Compound; Method; Remark; Static dielectric constant
a-Zr–Hf–Si–Ti–O (18.3 at.% Zr, 6.7 at.% Hf, 5.7 at.% Si, 2.7 at.% Ti and 66.7 at.% O); ML-r2SCAN; a learned potential made the glass; 18.3
a-Al–Zn–W–O (30.1 at.% Al, 4.6 at.% Zn, 3.9 at.% W and 61.4 at.% O); ML-r2SCAN; a learned potential made the glass; 9.4
a-Ta–W–Ti–O (19.7 at.% Ta, 5.6 at.% W, 2.8 at.% Ti and 71.8 at.% O); ML-r2SCAN; a learned potential made the glass; 18.1
amorphous In80Bi20 oxide; ML-r2SCAN; a learned potential made the glass; 18.8
amorphous TaMo alloy (atomic ratio Ta:Mo = 72:28, 2.551 g/cm3); ML-r2SCAN; a learned potential made the glass; 17.7
a-Ti–Al–O–N (24.5 at.% Ti, 13.2 at.% Al, 49.2 at.% O and 13.1 at.% N); ML-r2SCAN; a learned potential made the glass; 23.0
a-GeCF (atomic ratio Ge:C:F = 59:29:12, 2.535 g/cm3); ML-r2SCAN; a learned potential made the glass; 18.2
amorphous Al57Hf22La21 oxynitride with 71% N; ML-r2SCAN; a learned potential made the glass; 17.4
a-Si–La–Ca–P–O (20.3 at.% Si, 7.1 at.% La, 5 at.% Ca, 3.2 at.% P and 64.3 at.% O); ML-r2SCAN; a learned potential made the glass; 8.7
amorphous Te14Ge14Ag4Se68; ML-r2SCAN; a learned potential made the glass; 13.3
amorphous Si75Fe25 oxide; ML-r2SCAN; a learned potential made the glass; 4.88
amorphous Hf58La27Al15 oxide; ML-r2SCAN; a learned potential made the glass; 19.4
amorphous Si75Mg15B10 oxynitride with 25% N; ML-r2SCAN; a learned potential made the glass; 5.72
amorphous Al73Mg22Mo5 oxide; ML-r2SCAN; a learned potential made the glass; 9.2
amorphous Ge24Zr13Se35Te28; ML-r2SCAN; a learned potential made the glass; 18.0
a-Si–Ga–Al–In–O (17.9 at.% Si, 8.7 at.% Ga, 6.2 at.% Al, 3.6 at.% In and 63.6 at.% O); ML-r2SCAN; a learned potential made the glass; 6.72
amorphous Ta44Ti24W18Fe14 oxide; ML-r2SCAN; a learned potential made the glass; 18.2
a-SbTeSe (atomic ratio Sb:Te:Se = 26:20:54); ML-r2SCAN; a learned potential made the glass; 29.4
a-GeSbTeSe (atomic ratio Ge:Sb:Te:Se = 25:19:21:35); ML-r2SCAN; a learned potential made the glass; 25.6
a-GeSiTeS (atomic ratio Ge:Si:Te:S = 31:33:8:28); ML-r2SCAN; a learned potential made the glass; 13.9
a-Zn–Te–O (21.5 at.% Zn, 19 at.% Te and 59.5 at.% O); ML-r2SCAN; a learned potential made the glass; 16.0
a-Si–Zr–Ba–O–N (31.2 at.% Si, 6.7 at.% Zr, 4.2 at.% Ba, 13.3 at.% O and 44.5 at.% N); ML-r2SCAN; a learned potential made the glass; 11.6
a-Si–Ta–Sr–O (19.8 at.% Si, 7.9 at.% Ta, 6.5 at.% Sr and 65.8 at.% O); ML-r2SCAN; a learned potential made the glass; 8.1
a-Si–Ti–Na–O (27.8 at.% Si, 4.2 at.% Ti, 2.8 at.% Na and 65.3 at.% O); ML-r2SCAN; a learned potential made the glass; 4.97